compound	space group	case	method	remark	result
BaSnO3/LaIn0.5Sc0.5O3 heterojunction, strained to SrZr0.75Ti0.25O3 (001)	-	-	an ML model of a dielectric-dependent hybrid with spin–orbit coupling	this method failed a lab check	electron barrier from the first layer into the second 3.67 eV
rhombohedral barium zincate	R-3m	temperature: 300 K	ML-r²SCAN	-	isotopically pure lattice thermal conductivity 5.7 W/(m K)
NaLi8Ag3P4O16	Pnma	-	ML-r²SCAN	-	mean lattice thermal conductivity with one isotope of each element at 300 K by the Boltzmann equation in r2SCAN 1.44 W/(m K)
trigonal HfInSbO6	P-31c	-	ML-r²SCAN	without LO-TO splitting	highest zone-center phonon 713 cm⁻¹
amorphous Ge39Sb35Se26	-	-	ML-r²SCAN+rVV10	a learned potential made the glass	density 5.41 g/cm³
tetragonal Be2Ge2AsN3	I-42d	Be monovacancy (VBe)	ML-r²SCAN+rVV10 with HSE06 band edges	further charges may be stable	transition level above valence band (0/-1) 0.60 eV
tetragonal Ag2MnGe2	I4/mmm	(1 0 3)-oriented surface	ML-r²SCAN	-	surface energy 0.61 J/m²
trigonal SnBeNa2As2	P3m1	-	ML-r²SCAN	-	estimated band gap 0.88 eV